Machine-learning estimates, not calculations

| Crystal | Symmetry | System | Functional | Remark | Result |
|---|---|---|---|---|---|
| 4H-SiC | P63mc | Al on C's site next to Sr on Si's site | ML-HSE06 | shallow levels aren't counted | transition level above valence band (0/-1) 1.63 eV |
| GaAs | - | W(Ga)–Zn(Ga) pair | ML-HSE06 | shallow levels aren't counted | transition level above valence band (+2/+1) 0.42 eV |
| zinc-blende BN | - | Sr(B)–V(B) pair | surrogate HSE06 | - | binding energy (positive if they attract) (Sr_B(-1) + v_B(-3) → Sr_B–v_B(-4)) -0.07 eV |
| GaN | - | Siᵢ migration, net charge 0 | ML-HSE06 | - | migration barrier 1.23 eV |
| beta-Ga₂O₃ | - | Mo(Ga)–Oᵢ pair | ML-HSE06 | - | binding energy (positive if they attract) (between neutral defects) 1.49 eV |
| Si | - | Ag(Si)–Sb(Si) pair | surrogate HSE06 | - | binding energy (positive if they attract) (Ag_Si(-1) + Sb_Si(+1) → Ag_Si–Sb_Si(0)) 0.76 eV |
| InGaZnO4 | P2/m | Al on In's site next to N on O's site, an ordered alloy | ML-predicted HSE06 | shallow levels aren't counted | transition level above valence band (+4/0) 1.21 eV |
| cubic Y2O3 | Ia-3 | C on O's site next to interstitial N | surrogate HSE06 | - | binding energy (positive if they attract) (C_O(+1) + N_i(-1) → C_O–N_i(0)) 3.29 eV |
| bixbyite In₂O₃ | #206 | C(O)–Oᵢ pair | ML-HSE06 | - | binding energy (positive if they attract) (Fermi level at mid-gap) 2.93 eV |
| monoclinic HfO₂ | - | Se(O)–V(O) pair | ML-predicted HSE06 | - | binding energy (positive if they attract) (Fermi level at the conduction band's bottom) 0.92 eV |
| θ-Al₂O₃ | #12 | Sr(Al)–V(Al) pair | ML-predicted HSE06 | shallow levels aren't counted | transition level above valence band (0/-1) 1.6 eV |
| ZnO | - | O(Zn)–Crᵢ pair | estimated HSE06 | - | binding energy (positive if they attract) (Fermi level at the conduction band's bottom) 3.71 eV |
| diamond (C) | - | Li(C)–Cuᵢ pair | estimated HSE06 | - | binding energy (positive if they attract) (Fermi level at the valence band's top) 2.1 eV |
| wurtzite BeO | - | Cd(Be)–Mg(Be) pair | surrogate HSE06 | shallow levels aren't counted | transition level above valence band (-2/-4) 9.41 eV |
| α-quartz SiO2 | P3221 | Lu on Si's site next to Se on O's site | ML-predicted HSE06 | - | binding energy (positive if they attract) (Lu_Si(+1) + Se_O(+2) + h⁺ → Lu_Si–Se_O(+4)) 4.22 eV |
| monoclinic ZrO₂ | #14 | Feᵢ–Hᵢ pair | ML-estimated HSE06 | - | binding energy (positive if they attract) (Fe_i(+2) + H_i(+1) → Fe_i–H_i(+3)) -0.18 eV |
| anatase TiO₂ | #141 | Ca(Ti)–Y(Ti) pair | ML-HSE06 | - | binding energy (positive if they attract) (Ca_Ti(0) + Y_Ti(-1) → Ca_Ti–Y_Ti(-1)) 0.15 eV |
| tetragonal TiSrO₃ | - | Be(Sr)–Na(Sr) pair | estimated HSE06 | shallow levels aren't counted | transition level below conduction band (+1/0) 2.97 eV |
| beta-Si₃N₄ | - | P(Si)–Naᵢ pair | ML-HSE06 | - | binding energy (positive if they attract) (P_Si(-1) + Na_i(+1) → P_Si–Na_i(0)) 1.56 eV |
| rutile SnO₂ | #136 | diffusion of tin-site iron via tin vacancies, net charge 0 | ML-r2SCAN | - | migration barrier 3.09 eV |
| hafnon (HfSiO₄) | - | Ag(Si)–Zn(Si) pair | ML-HSE06 | - | binding energy (positive if they attract) (Ag_Si(-1) + Zn_Si(-1) → Ag_Si–Zn_Si(-2)) 0.38 eV |
| Si₂N₂O | #36 | C(O)–Ge(Si) pair | ML-HSE06 | shallow levels aren't counted | transition level below conduction band (0/-1) 3.77 eV |
| 2H-WSe2 | P63/mmc | F on Se's site next to interstitial H | ML-predicted HSE06 | - | binding energy (positive if they attract) (F_Se(-1) + H_i(0) → F_Se–H_i(-1)) 0.99 eV |
| CuAu-I ordered In₀.₅Ga₀.₅As | #115 | Mn(Ga)–Zn(Ga) pair, an ordered alloy | estimated HSE06 | - | binding energy (positive if they attract) (Fermi level at mid-gap) -0.14 eV |
| AlN | - | Fe(Al)–Y(Al) pair | ML-HSE06 | - | binding energy (positive if they attract) (Fe_Al(-1) + Y_Al(0) → Fe_Al–Y_Al(-1)) 0.17 eV |
| cubic Sc2O3 | Ia-3 | Ag on Sc's site next to Zn on Sc's site | ML-HSE06 | - | binding energy (positive if they attract) (Ag_Sc(+1) + Zn_Sc(+1) → Ag_Sc–Zn_Sc(+2)) 0.43 eV |
| rhombohedral AlLaO₃ | - | C(O)–Sn(Al) pair | estimated HSE06 | shallow levels aren't counted | transition level above valence band (+1/0) 2.66 eV |
| hexagonal La₂O₃ | #164 | Feᵢ–Hᵢ pair | ML-estimated HSE06 | - | binding energy (positive if they attract) (Fe_i(+3) + H_i(+1) → Fe_i–H_i(+4)) -0.27 eV |
| 2H-MoS2 | P63/mmc | Lu on Mo's site next to interstitial Cu | estimated HSE06 | - | binding energy (positive if they attract) (Fermi level at the conduction band's bottom) 0.25 eV |
| ZnTe | - | Crᵢ migration, triply positive | surrogate HSE06 | - | migration barrier 1.2 eV |
| zircon-type ZrSiO₄ | - | Zr(O)–Niᵢ pair | surrogate HSE06 | - | binding energy (positive if they attract) (Fermi level at mid-gap) 1.31 eV |
| ordered Hf₀.₅Zr₀.₅O₂ | #7 | Cd(Hf)–Ta(Zr) pair, an ordered alloy | estimated HSE06 | shallow levels aren't counted | transition level above valence band (-1/-2) 5.04 eV |